Q: What does ML-r2SCAN with HSE06 band edges give for V3Ge on Si(001) (remark: this method failed a lab check)?
A: The electron barrier is 0.45 eV.

Q: What does ML-r2SCAN with HSE06 band edges give for the MgPd/AlGaN2(0001) contact (remark: this method failed a lab check)?
A: The electron barrier is 1.89 eV.

Task: estimate the ML-r2SCAN with HSE06 band edges result for the Nb3Ir/AlGaAs2(001) contact (remark: this method failed a lab check).
Answer: electron barrier 0.84 eV

Q: What does ML-r2SCAN with HSE06 band edges give for Zr6FeAl2 on β-Ga2O3(-201) (remark: this method failed a lab check)?
A: The electron barrier is -0.28 eV.

Q: What does ML-r2SCAN with HSE06 band edges give for the NiB/AlGaN2(10-10) contact (remark: this method failed a lab check)?
A: The electron barrier is 1.73 eV.

Task: estimate the ML-r2SCAN with HSE06 band edges result for Y3Ge5 on diamond(001) (remark: this method failed a lab check).
Answer: electron barrier 4.40 eV

Q: What does ML-r2SCAN with HSE06 band edges give for the Be/ZnO(10-10) contact (remark: this method failed a lab check)?
A: The electron barrier is -0.36 eV.

Task: estimate the ML-r2SCAN with HSE06 band edges result for the YNi/AlGaN2(10-10) contact (remark: this method failed a lab check).
Answer: electron barrier 1.81 eV